Calculated results with some random noise added

monoclinic HfO2, F_i interstitial beside sulfur on the oxygen site by approximate HSE06 (remark: S_O–F_i can rearrange into a lower defect; F_i can rearrange into a lower defect) -> energy lowering upon pairing, S_O(+2) + F_i(-1) → S_O–F_i(+1) 1.98 eV